These calculated values have been blurred a little, so none is exact

{"compound": "4H-SiC", "space_group": "P63mc", "system": "Be on Si's site next to Be on Si's site", "method": "approximate HSE06", "remark": "Be_Si–Be_Si can rearrange into a lower defect", "pairing energy (positive means attraction) for (Be_Si-Be_Si)³⁻ from Be_Si²⁻ + Be_Si⁻ [eV]": -0.47}
{"compound": "hexagonal La₂O₃", "space_group": "#164", "system": "vacancy–hydrogen complex (V_O–Hᵢ)", "method": "approximate HSE06", "pairing energy (positive means attraction) for Fermi level at the host's own trapped hole's level [eV]": -0.21}